Output of a DFT surrogate for materials that may not exist (not first-principles results)

With ML-r2SCAN+rVV10 with HSE06 band edges, we obtain for the NiAl(110)–1L-PbI$_2$ interface (remark: this method failed a lab check) a Schottky barrier Φ$_n$ of 0.47 eV.
Calculations on monolayer WSSe (S side down) on PtTe2 with ML-r2SCAN+rVV10 with HSE06 band edges (remark: this method failed a lab check) yield a Schottky barrier Φ$_n$ of 0.44 eV.
Calculations on the Cu(110)–1L-WS$_2$ interface with ML-r2SCAN+rVV10 with HSE06 band edges (remark: this method failed a lab check) yield a Schottky barrier Φ$_n$ of 0.56 eV.
Calculations on the In(101)–1L-PdSe$_2$ interface with ML-r2SCAN+rVV10 with HSE06 band edges (remark: this method failed a lab check) yield a Schottky barrier Φ$_n$ of 0.61 eV.
Calculations on the Ag(100)–1L-GaSe interface with ML-r2SCAN+rVV10 with HSE06 band edges (remark: this method failed a lab check) yield a Schottky barrier Φ$_n$ of 0.60 eV.
Calculations on monolayer Bi2Se3 on Al(110) with ML-r2SCAN+rVV10 with HSE06 band edges (remark: this method failed a lab check) yield a Schottky barrier Φ$_n$ of -0.85 eV.
Calculations on monolayer MoSSe (Se side down) on HfTe2 with ML-r2SCAN+rVV10 with HSE06 band edges (remark: this method failed a lab check) yield a Schottky barrier Φ$_n$ of 1.21 eV.
Calculations on the Mo(110)–1L-MoS$_2$ interface with ML-r2SCAN+rVV10 with HSE06 band edges (remark: this method failed a lab check) yield a Schottky barrier Φ$_n$ of 0.75 eV.
Calculations on monolayer α-In2Se3 (tetrahedral In down) on RuO2(110) with ML-r2SCAN+rVV10 with HSE06 band edges (remark: this method failed a lab check) yield a Schottky barrier Φ$_n$ of 0.96 eV.
Calculations on the TiS$_2$–1L-ZrS$_2$ interface with ML-r2SCAN+rVV10 with HSE06 band edges (remark: this method failed a lab check) yield a Schottky barrier Φ$_n$ of 0.86 eV.
Calculations on the IrTe$_2$–1L-MoTe$_2$ interface with ML-r2SCAN+rVV10 with HSE06 band edges (remark: this method failed a lab check) yield a Schottky barrier Φ$_n$ of 0.87 eV.
Calculations on the Co(10$\bar{1}$0)–1L-PtS$_2$ interface with ML-r2SCAN+rVV10 with HSE06 band edges (remark: this method failed a lab check) yield a Schottky barrier Φ$_n$ of 1.31 eV.